* cubic strontium zirconate (100) covered by potassium iodide (100), lattice match 3: ML-r2SCAN+rVV10 shortest distance across the interface 2.8 Å
* Fm-3m AgBr(100) on Pna21 MgSiN2(010): ML-r2SCAN+rVV10 shortest distance across the interface 2.2 Å
* silica(100) (I-42d) covered by magnesium sulfide (100): ML-r2SCAN+rVV10 shortest distance across the interface 1.9 Å
* silver(III) oxide (010) covered by molybdenum disilicide (001): ML-r2SCAN+rVV10 shortest distance across the interface 1.6 Å
* dinickel silicide (001) covered by silica(110) (I-42d): ML-r2SCAN+rVV10 shortest distance across the interface 1.7 Å
* P-62m Pd2Si(10-10) on I-42d CuInSe2(110): ML-r2SCAN+rVV10 shortest distance across the interface 2.4 Å
* zirconium carbide (100) covered by MnIr(101): ML-r2SCAN+rVV10 shortest distance across the interface 2.0 Å
* P63/mmc Ru(0001) on R-3m Bi2Te3(0001): ML-r2SCAN+rVV10 shortest distance across the interface 2.6 Å